A fitted model's guesses for materials that may not exist

[ML-r2SCAN with HSE06's shift] amorphous Nb81Ga14Ti5 oxide (remark: a learned potential made the glass; this method failed a lab check): predicted Tauc bandgap Eg = 4.2 eV
[ML-r2SCAN with HSE06's shift] amorphous Ge32Se40Te28 (remark: a learned potential made the glass; this method failed a lab check): predicted Tauc bandgap Eg = 0.9 eV
[ML-r2SCAN with HSE06's shift] non-crystalline Ag8Ge42Te50 (at.%) (remark: a learned potential made the glass; this method failed a lab check): predicted Tauc bandgap Eg = 0.3 eV
[ML-r2SCAN with HSE06's shift] amorphous Si53Ca47 oxynitride with 67% N (remark: a learned potential made the glass; this method failed a lab check): predicted Tauc bandgap Eg = 4.3 eV
[ML-r2SCAN with HSE06's shift] non-crystalline (HfO2)0.824(Sc2O3)0.176 (remark: a learned potential made the glass; this method failed a lab check): predicted Tauc bandgap Eg = 5.4 eV
[ML-r2SCAN with HSE06's shift] non-crystalline Hf0.89Al0.11O1.08N0.58 (remark: a learned potential made the glass; this method failed a lab check): predicted Tauc bandgap Eg = 3.6 eV
[ML-r2SCAN with HSE06's shift] non-crystalline (SiO2)0.788(B2O3)0.139(La2O3)0.073 (remark: a learned potential made the glass; this method failed a lab check): predicted Tauc bandgap Eg = 6.7 eV
[ML-r2SCAN with HSE06's shift] amorphous Al20Se80 (remark: a learned potential made the glass; this method failed a lab check): predicted Tauc bandgap Eg = 1.5 eV
[ML-r2SCAN with HSE06's shift] amorphous Zn55Sn17W16In12 oxide (remark: a learned potential made the glass; this method failed a lab check): predicted Tauc bandgap Eg = 3.2 eV
[ML-r2SCAN with HSE06's shift] non-crystalline (Nb2O5)0.91(La2O3)0.09 (remark: a learned potential made the glass; this method failed a lab check): predicted Tauc bandgap Eg = 4.2 eV
[ML-r2SCAN with HSE06's shift] non-crystalline Hf0.74Si0.26O1.02N0.65 (remark: a learned potential made the glass; this method failed a lab check): predicted Tauc bandgap Eg = 3.8 eV
[ML-r2SCAN with HSE06's shift] non-crystalline (Al2O3)0.63(Na2O)0.29(Nb2O5)0.08 (remark: a learned potential made the glass; this method failed a lab check): predicted Tauc bandgap Eg = 4.9 eV